{"compound": "single-layer zirconium trisulfide/copper(110)", "method": "ML-r²SCAN+rVV10 with HSE06 band edges", "remark": "this method failed a lab check", "electron barrier [eV]": 0.22}